Machine-learning estimates for real and hypothetical materials (not first-principles results)

ML-HSE06 run on O6Sn2Ti [Cmmm] finished: estimated energy gap = 3.42 eV
ML-r²SCAN+rVV10 run on BrGaSr2 [Cmcm] finished: B_0 = 29.8 GPa
ML-r²SCAN run on largely disordered Pb3Ni on amorphous ZrO2 (remark: a learned potential made the glass; this method failed a lab check) finished: effective work function (EWF) = 4.09 eV
ML-r²SCAN run on LaPdRe [Pnma] finished: shear modulus of elasticity = 32.5 GPa
ML-r²SCAN+rVV10 run on MgYTeI3 [P-4m2] finished: B_0 = 16.6 GPa
ML-r²SCAN+rVV10 with HSE06 band edges run on niobium-tin(110) (Pm-3n)/Cu2MgSiSe4(010) (Pmn21) (remark: this method failed a lab check) finished: electron Schottky barrier = 1.19 eV
ML-r²SCAN run on Bi2O11Sr5 [C2] finished: electron band mass = 0.85 m0
ML-r²SCAN with HSE06 band edges run on BaO17Ti5Y4 [P21/m], Y on the Ba site (remark: further charges may be stable) finished: E(+1/0) - E_VBM = 3.89 eV